Formula; Symmetry; System; Method; Remark; Result
cesium cobalt vanadium fluoride CsCoVF₆; P1̄; -; ML-r2SCAN+U+rVV10; -; estimated E_gap 1.64 eV
hafnium nitride HfN; Fm3̄m; (100) slab; an ML model of the study of adsorption in HSE06+D4 (starting from r2SCAN's structures); -; ΔE_ads of O (HSE06-D4) -1.30 eV
Rb2OsBr6; I4/mmm; -; ML-HSE06+D3; -; formation enthalpy -1.04 eV/atom
NASICON-type BaZr₄(PO₄)₆; -; substitutional K on the Ba site; ML-r2SCAN with HSE06 band edges; further charges may be stable; ε(0/-1) − E_v 1.48 eV